Neither calculated nor measured, every value below is a machine-learned model's estimate of what the named method would find. Some random noise has been added.

In the estimated r2SCAN description of the ZrSi2/Ge(001) interface with one Ag atom in an interstitial position (remark: an idealized interface), the interfacial segregation energy (energy at the preferred interface site, taking the semiconductor interior as zero) is -1.93 eV.
If you need the dopant segregation energy (positive if the dopant prefers the semiconductor interior to every interface site) for Sb on the Si sublattice at the interface of ZrRh3 on Si(001) (remark: an idealized interface), estimated r2SCAN gives -0.9 eV.
With exchange and correlation described by estimated r2SCAN, the solute segregation energy (energy with the dopant at its preferred interface site less that with it in the semiconductor) for N substituting for Si at the interface between amorphous Zr0.9Y0.1O1.95 and Si(001) (remark: an idealized interface; a learned potential made the glass) is about -1.61 eV.
Density functional theory with estimated r2SCAN puts the interface segregation energy (referenced to the dopant inside the semiconductor, negative if the best interface site attracts it) for one Co atom in an interstitial position at the plane of contact between YCu2 and Si(111) (remark: an idealized interface) at -1.6 eV.
Estimated energy of segregation (dopant at the optimal interface site minus dopant in the semiconductor) for one Al atom in an interstitial position where Ti meets Ge(110) (remark: an idealized interface) (estimated r2SCAN): -2.8 eV.
Estimated segregation energy (energy change on moving the dopant from inside the semiconductor to its most stable interface site) for an extra W atom between lattice sites sitting between the EuSi2 film and the Si(001) surface (remark: an idealized interface) (estimated r2SCAN): -3.9 eV.
According to estimated r2SCAN, the interfacial segregation energy for an interface between Au (fcc) and Si(111) containing a single Pt interstitial (remark: an idealized interface) equals about -1.6 eV.
We report the estimated r2SCAN best-site segregation energy for Ga on the Si sublattice at the buried interface of V3Ir-covered Si(001) (remark: an idealized interface) as -1.2 eV.
Estimated r2SCAN puts the best-site segregation energy for Zn on a host lattice site at the interface that Si(111) forms with NbGe2 (remark: an idealized interface) at -2.2 eV.
Here the interfacial segregation energy for a single Cu interstitial at the interface that Si(111) forms with Y5Ge3 (remark: an idealized interface) is given by estimated r2SCAN as about -2.10 eV.
Note that the estimated r2SCAN segregation energy per dopant atom for one Fe atom in an interstitial position at the interface of Ge(001) with an overlayer of Ag (fcc) (remark: an idealized interface) is -1.43 eV.
For the Ca2N (relaxed from COD 2200084)/Si(111) interface with B substituting for Si (remark: an idealized interface), estimated r2SCAN gives the segregation energy (dopant energy at the best interface site minus that inside the semiconductor) as -0.3 eV.
If estimated r2SCAN is used for RuO2 (rutile type) on Si(110) with substitutional N on the Si site at the interface (remark: an idealized interface), the resulting interface segregation energy is about -3.48 eV.
In the estimated r2SCAN description of one Zr atom in an interstitial position at the junction of HfN and SiGe(110) (remark: an idealized interface), the segregation energy (dopant energy at the best interface site minus that inside the semiconductor) is -2.5 eV.
Note that the estimated r2SCAN best-site segregation energy (interface minus semiconductor interior) for a single Mn interstitial at the buried interface of Zn-covered Si(001) (remark: an idealized interface) is -1.32 eV.
For Bi substituting for Si at the interface of Cd on Si(110) (remark: an idealized interface), the segregation energy (minimum dopant energy over interface sites minus its energy within the semiconductor) expected from estimated r2SCAN is -1.28 eV.
Note that the estimated r2SCAN minimum segregation energy (interface minus semiconductor interior, at the most favourable site) for an extra F atom between lattice sites at the boundary between SiGe(001) and a film of Re (remark: an idealized interface) is -1.2 eV.
We report the estimated r2SCAN dopant segregation energy (best interface site relative to the semiconductor interior, negative if the interface is preferred) for an extra Co atom between lattice sites at the interface of Hf5Si3 on Ge(001) (remark: an idealized interface) as -2.46 eV.
